Estimates from a network trained on simulations:

Ca9N20Sr6U5 (Fmm2) was studied in ML-r2SCAN shifted to the HSE06 gap, where its threshold energy for direct absorption of 10 per micrometer equals 3.21 eV.
AuScV2 (Cmcm) was studied in ML-r²SCAN, where its heat of formation with spin-orbit effects included equals -0.35 eV per atom.